Estimated by a model fitted to DFT

| formula | functional | remark | work of separation [J/m²] |
|---|---|---|---|
| Pmmn Cu3Sn (021)/I4/m Ti5Se4 (110) stack | ML-estimated r²SCAN+rVV10 | - | 1.14 |
| Ni(111) on C(001) (diamond structure) | ML-estimated r²SCAN+rVV10 | this method failed its lab check | 3.57 |
| O-ended PdCoO2 (0001) with a Zr (0001) overlayer | ML-estimated r²SCAN+rVV10 | this method has passed no lab check, and failed one on pairs that react | 6.07 |
| Im-3m V (111)/P6/mmm SrPd5 (10-10) stack | ML-estimated r²SCAN+rVV10 | - | 5 |
| I-43d Y2C3 (110)/Fm-3m Co2MnSn (110) stack | ML-estimated r²SCAN+rVV10 | - | 2.54 |
| Pnma HfSi (001)/P6_3/mmc Os (10-11) stack | ML-estimated r²SCAN+rVV10 | - | 4.61 |
| I4/mmm TiAl3(001) on Pm-3m LaZn(110) | ML-estimated r²SCAN+rVV10 | - | 2.53 |
| Fm-3m Al(100) on Fm-3m NiSi2(110) | ML-estimated r²SCAN+rVV10 | - | 1.81 |
| P-43m Cu3VS4 (100)/Fm-3m YN (100) stack | ML-estimated r²SCAN+rVV10 | - | 1.24 |
| P-42m AgIn5Se8 (001)/Cmc2_1 Sr2Nb2O7 (010) stack | ML-estimated r²SCAN+rVV10 | - | 0.38 |
| LaAlO3 (10−10) with a Ba (110) overlayer | ML-estimated r²SCAN+rVV10 | this method failed a lab check: a work of adhesion's change between two substrates | 0.93 |
| P6_3/mmc Cd (10-11)/P4/mmm PdHg (111) stack | ML-estimated r²SCAN+rVV10 | - | 2.41 |